ML-r2SCAN+U predicts that V2SrO4 [P21/c, monoclinic] has a shear modulus of 77 GPa.

ML-DFT (r2SCAN) predicts that Ag5Cd2Zn2Al3Te8S3 [P21, monoclinic] has an electronic permittivity by r2SCAN of 7.4.

ML-DFT (r2SCAN) gives amorphous Y66Sr21Si8Zr5 oxide (remark: a learned potential made the glass) a static dielectric constant of 16.

ML-r2SCAN+rVV10 gives In4YCsSeS6 [P63mc, hexagonal] an electron effective mass of 0.4 electron masses.

ML-RPBE gives the (211) surface of Zr9Co7In14 [Fm-3m] an adsorption energy of H by RPBE of -0.9 eV.

an ML model of a dielectric-dependent hybrid + spin-orbit coupling predicts that the junction between KTaxNb1−xO3 (x = 0.25) and SrZrxHf1−xO3 (x = 0.75), strained to NaTa0.5Nb0.5O3 (001) (remark: this method failed a lab check) has an electron barrier from the first layer into the second of 2.6 eV.

ML-DFT (r2SCAN) gives PdTb2BaO5 [P4/mbm, tetragonal] an electron effective mass of 4 electron masses.

ML-DFT (r2SCAN) gives Hf3Sr3Si2GeO15 [P21/c, monoclinic] a static dielectric constant of 15.

ML-r2SCAN+rVV10 gives amorphous Si68N17B15 oxynitride with 23% N (remark: a learned potential made the glass) a formation energy of -2.2 eV/atom.

ML-DFT (r2SCAN) gives the (010) facet of Ga3IrBa [Imma, orthorhombic] a surface energy of 0.9 J/m².

ML-r2SCAN+rVV10 with HSE06 band edges predicts that P63/mmc BN(0001) on P2/c GdTaO4(010), fit 2 (remark: 4f levels left out) has a valence offset (film less substrate) of 1.8 eV.

ML-hybrid DFT (HSE06) gives the Al_{Ge} defect in HgCu2GeSeS3 [Cm, monoclinic] (remark: further charges may be stable) a transition level above valence band (+1/0) of 0.0 eV.

an ML model of a dielectric-dependent hybrid + spin-orbit coupling gives the junction between LaScO3 and PbTiO3, strained to SrTiO3 (001) (remark: this method failed a lab check) a hole barrier from the first layer into the second of -1.1 eV.

ML-r2SCAN+rVV10 gives monolayer α-In2Se3 (octahedral In down) on a Rh(110) electrode a unrelaxed work of separation of 2.7 J/m².

ML-r2SCAN+rVV10 predicts that BeO(10-10) with a ZrRu(110) overlayer (remark: this method failed a lab check) has a work of separation of 1.4 J/m².

ML-DFT (r2SCAN) gives Al2Ni4TiIn [P4/mmm, tetragonal] a bulk modulus of 168 GPa.